Estimates, from a fitted model

Columns: ML-estimated bulk modulus K [GPa]; ML-estimated formation enthalpy [eV/atom]; ML-estimated volume per atom [Å³ per atom]; ML-estimated linear thermal expansion coefficient [ppm/K]
Si6As = 81 -0.06 20 4.1
Ca2Zn5Si4As2O18 = 89 -2.5 12.9 7.2
Cu0.95Ni0.05 = 144 0.00 11.7 16
EuPtF7 = 35.3 -2.7 13.9 17
ordered TiSn0.5Si0.5 = 119 -0.60 17.5 10
CoAu2C4N4 = 21.6 0.37 17.0 18
La0.6Gd0.4VO4 = 111 -3.2 14.1 5.4
Sc0.34Nd1.66Mn2O7 = 191 -2.9 11.5 8
Nb0.2W0.8 = 284 -0.06 16.2 5.2
Sb2Se = 45.5 -0.15 28 16
Co2TlC = 146 0.22 12.7 11
Hf0.6Zr0.4C0.994 = 232 -1.1 12.9 7.0
ε-Co3N = 206 0.02 9.9 13
La2Tm2V2Mo2O15 = 124 -3.0 12.9 8
SrGd2SiAl2O9 = 141 -3.6 12.3 8
cubic EuO6 (space group Pm-3m, cubic) = 29.5 -1.1 14.6 23